Machine-learning estimates, not calculations

Within surrogate r²SCAN+rVV10, HfMo2 (111) with a Rh (100) overlayer is found to have a work of separation W_sep of 6.17 J/m2.
Within surrogate r²SCAN+rVV10, Ca(001) on Ru-ended RuSi(111) (caesium chloride structure) (remark: this method has passed no lab check, and failed one on pairs that react) is found to have a work of separation W_sep of 2.76 J/m2.
Sc3InN (100) with a NdSb (100) overlayer was studied in surrogate r²SCAN+rVV10, where its work of separation W_sep equals 1.99 J/m2.
MgCN2 (01-12) with a TiGe2 (111) overlayer was studied in surrogate r²SCAN+rVV10 (remark: this method failed a lab check: work of separation), where its work of separation W_sep equals 0.34 J/m2.